Estimated by a model fitted to DFT

| formula | theory | remark | work of separation [J/m²] |
|---|---|---|---|
| Pt (111) (Fm-3m)/Fe<sub>2</sub>O<sub>3</sub> (01-12) (R-3c) | surrogate r2SCAN+rVV10 | this method failed a lab check: work of separation | 1.83 |
| Co<sub>2</sub>FeAl (100) (Fm-3m)/CaO<sub>2</sub> (001) (I4/mmm) | surrogate r2SCAN+rVV10 | this method failed a lab check: work of separation | 5.28 |
| R-3m B13C2(01-12) on P63/mmc Ru(10-10) | surrogate r2SCAN+rVV10 | - | 4.54 |
| Ta<sub>2</sub>B (001) (I4/mcm)/Ge (110) (Fd-3m) | surrogate r2SCAN+rVV10 | this method failed a lab check: work of separation | 3.42 |